Values estimated by a neural network for materials that may not exist (not calculations).

crystal, theory, remark, electron barrier [eV]
CoSn2 on top of AlGaN2(0001), ML-r2SCAN with HSE06 band edges, this method failed a lab check, 1.32
ZrRu on top of GaAs(100), ML-r2SCAN with HSE06 band edges, this method failed a lab check, 0.47
ZrSi2 on top of GaN(0001), ML-r2SCAN with HSE06 band edges, this method failed a lab check, 0.53
InP3 on top of InGaP2(001), ML-r2SCAN with HSE06 band edges, this method failed a lab check, 0.86
HfIr3 on top of GaAs(100), ML-r2SCAN with HSE06 band edges, this method failed a lab check, 0.56
PtBi on top of AlGaN2(0001), ML-r2SCAN with HSE06 band edges, this method failed a lab check, 1.63
WN on top of Ga2AsSb(110), ML-r2SCAN with HSE06 band edges, this method failed a lab check, -0.03
Mg2Au on top of AlGaN2(000-1), ML-r2SCAN with HSE06 band edges, this method failed a lab check, 1.88
Hf5Ga3 on top of InAlAs2(001), ML-r2SCAN with HSE06 band edges, this method failed a lab check, 0.50
Sc3CoC4 on 4H-SiC(000-1), ML-r2SCAN with HSE06 band edges, this method failed a lab check, 1.09
TaCr2 on GaAs(001), ML-r2SCAN with HSE06 band edges, this method failed a lab check, 0.64
Nb5Si3 on top of α-Ga2O3(0001), ML-r2SCAN with HSE06 band edges, this method failed a lab check, 0.53